Compound & Symmetry & Case & Theory & Remark & Result \\
\hline
thallium tellurite & #147 & - & ML-r²SCAN & - & hole mass 1.7 m0 \\
LaNb4Zn3O13F3 & #15 & (71-1) surface plane & ML-r²SCAN & - & ionisation energy 7.2 eV \\
Li4Zn5Al2SiAs8 & #111 & - & ML-r²SCAN & - & predicted Eg 0.6 eV \\
RhAu5Zn6 & Pm-3m & - & ML-r²SCAN & - & Drude plasma frequency 7.3 eV \\
cubic LaCd(100)/cubic IrP3(110) stack & - & - & ML-r2SCAN+rVV10 with HSE06 band edges & this method failed a lab check & n-type Schottky barrier 1.0 eV \\
Rb2HgO2 & #139 & (114) surface plane, from the bulk band edges & ML-HSE & - & ionisation energy 4.4 eV \\
hexagonal Ta4AlC3(0001)/tetragonal Cu2ZnGeS4(001) stack & - & - & ML-r2SCAN+rVV10 with HSE06 band edges & this method failed a lab check & n-type Schottky barrier 0.9 eV \\
ZnBi2Te3S & #1 & - & ML-r2SCAN+rVV10 & - & electron effective mass m* 0.24 m0 \\